Estimated by a model fitted to DFT

| formula | functional | remark | ideal work of separation [J m⁻²] |
|---|---|---|---|
| ZrRu (110) on aluminum fluoride (0001) | ML-r2SCAN+rVV10 | this method failed a lab check: work of separation | 1.79 |